Machine-learning estimates, not calculations

Y2O3 (Ia-3), interstitial Hf diffusion, bixbyite, charge 0; estimated HSE06; kinetic barrier to long-range diffusion: 2.01 eV
ZnTe (F-43m), carbon migration by the interstitial mechanism, zinc-blende, charge 0; ML-r2SCAN; kinetic barrier to long-range diffusion: 0.63 eV
wurtzite ZnO, Ba_Zn bound to a nearest-neighbour Zn vacancy with charge -2; ML-estimated HSE06; migration energy: 1.64 eV
AlAs (F-43m), migration of interstitial Te, zinc-blende, charge 0; surrogate r2SCAN; activation energy for migration: 1.12 eV